Machine-learning estimates, not calculations

## NiB(110)/Cu2CdSiS4(010) junction
ML-estimated r2SCAN+rVV10 results
remark: this method failed a lab check: work of separation
separation work: 1.28 J/m²

## Ca(001)/TiAl-terminated Ti3AlC(001) interface
ML-estimated r2SCAN+rVV10 results
remark: this method has passed no lab check, and failed one on pairs that react
ideal work of separation (W_sep): 1.47 J/m²

## RuB2(001)/BaMg2As2(10-11) junction
ML-estimated r2SCAN+rVV10 results
remark: this method failed a lab check: work of separation
separation work: 1.91 J/m²

## P-3m1 HfTe2(0001) on R-3m RbTmO2(0001)
ML-estimated r2SCAN+rVV10 results
remark: this method failed a lab check: work of separation
separation work: 0.36 J/m²

## P4132 Nb3Al2C(110) on Im-3m Li(110)
ML-estimated r2SCAN+rVV10 results
separation work: 2.2 J/m²

## WP2(021)/MgSiN2(100) junction
ML-estimated r2SCAN+rVV10 results
remark: this method failed a lab check: work of separation
separation work: 1.53 J/m²

## CoSi2(110)/In2S3(001) junction
ML-estimated r2SCAN+rVV10 results
remark: this method failed a lab check: work of separation
separation work: 1 J/m²

## SrO(100)/trigonal GeO2(10-11) junction
ML-estimated r2SCAN+rVV10 results
separation work: 1.53 J/m²

## NdSe(100)/YbIn(110) junction
ML-estimated r2SCAN+rVV10 results
separation work: 1.18 J/m²

## FeNi3(111)/Ni3Si(111) junction
ML-estimated r2SCAN+rVV10 results
separation work: 4.99 J/m²

## YF3(010)/SrBi2O4(100) junction
ML-estimated r2SCAN+rVV10 results
separation work: 0.23 J/m²

## Mo(110)/BaO(001) interface
ML-estimated r2SCAN+rVV10 results
remark: this method failed a lab check: a work of adhesion's change between two substrates
ideal work of separation (W_sep): 1.36 J/m²